Estimated by a model fitted to DFT

At the ML-predicted r²SCAN level, interstitial vanadium diffusion in rhombohedral YOF (+3 charge state) shows a migration barrier of 2.02 eV.
According to estimated HSE06, Mn in place of one Si atom beside Al in place of one Si atom in orthorhombic Si2N2O (remark: shallow levels aren't counted) has an energy of the 0/-1 transition above the valence band top of 1.93 eV.